| formula | functional | remark | E$_{form}$ [eV per atom] |
|---|---|---|---|
| amorphous Si$_{14.8}$Al$_{14.4}$La$_{7.8}$O$_{63}$ | ML-r²SCAN | a learned potential made the glass | -3.19 |
| amorphous Sr60Si40 oxynitride with 22% N | ML-r²SCAN | a learned potential made the glass | -2.70 |
| amorphous Sb55Ta45 oxynitride with 24% N | ML-r²SCAN | a learned potential made the glass | -1.88 |
| amorphous Ga$_{22.7}$Ta$_{15.1}$O$_{42.9}$N$_{19.3}$ | ML-r²SCAN | a learned potential made the glass | -2.00 |
| amorphous Se84In16 oxynitride with 38% N | ML-r²SCAN | a learned potential made the glass | -1.13 |
| amorphous Mg$_{38}$Si$_{10.7}$O$_{34.9}$N$_{16.4}$ | ML-r²SCAN | a learned potential made the glass | -2.20 |
| amorphous Si90Ta10 oxynitride with 23% N | ML-r²SCAN | a learned potential made the glass | -2.39 |
| amorphous germanium-arsenic-selenium-sulfur (21 at.% Ge, 35 at.% As, 24 at.% Se and 20 at.% S) | ML-r2SCAN+D3 | a learned potential made the glass | -0.07 |
| amorphous Ge55Ta45 oxynitride with 27% N | ML-r²SCAN | a learned potential made the glass | -1.98 |
| amorphous Si$_{27.5}$Sr$_{8.7}$O$_{63.8}$ | ML-r²SCAN | a learned potential made the glass | -3.02 |
| amorphous silicon-tellurium-selenium-sulfur (8 at.% Si, 34 at.% Te, 7 at.% Se and 51 at.% S) | ML-r2SCAN+D3 | a learned potential made the glass | -0.08 |
| amorphous silicon-antimony-sulfur (23 at.% Si, 56 at.% Sb and 21 at.% S) | ML-r2SCAN+D3 | a learned potential made the glass | -0.06 |
| amorphous Ta$_{20.21}$Si$_{7.84}$Y$_{1.21}$Ti$_{0.9}$O$_{69.83}$ | ML-r²SCAN | a learned potential made the glass | -2.95 |
| amorphous Al49Si37Sc14 oxide | ML-r²SCAN | a learned potential made the glass | -3.12 |
| amorphous Al$_{23.5}$Si$_{8.1}$Ta$_{2.9}$Ti$_{2.2}$O$_{63.2}$ | ML-r²SCAN | a learned potential made the glass | -3.06 |
| amorphous germanium-arsenic-tellurium (19 at.% Ge, 24 at.% As and 57 at.% Te) | ML-r2SCAN+D3 | a learned potential made the glass | 0.09 |
| amorphous Al$_{16.2}$Si$_{10.4}$Mg$_{7.3}$Ti$_{4.6}$O$_{61.5}$ | ML-r²SCAN | a learned potential made the glass | -3.04 |
| amorphous germanium-antimony-tellurium (8 at.% Ge, 9 at.% Sb and 83 at.% Te) | ML-r2SCAN+D3 | a learned potential made the glass | 0.07 |
| amorphous Al65Ta24As11 oxide | ML-r²SCAN | a learned potential made the glass | -2.95 |
| amorphous Ga22Al14Te10Se54 | ML-r2SCAN+D3 | a learned potential made the glass | -0.59 |
| amorphous germanium-arsenic-tellurium-selenium (23 at.% Ge, 34 at.% As, 33 at.% Te and 10 at.% Se) | ML-r2SCAN+D3 | a learned potential made the glass | 0.06 |
| amorphous gallium-indium-selenium (15 at.% Ga, 7 at.% In and 78 at.% Se) | ML-r2SCAN+D3 | a learned potential made the glass | -0.25 |
| amorphous Ga9Si10Te52Se29 | ML-r2SCAN+D3 | a learned potential made the glass | -0.13 |
| amorphous germanium-antimony-tellurium-selenium (19 at.% Ge, 16 at.% Sb, 47 at.% Te and 18 at.% Se) | ML-r2SCAN+D3 | a learned potential made the glass | -0.02 |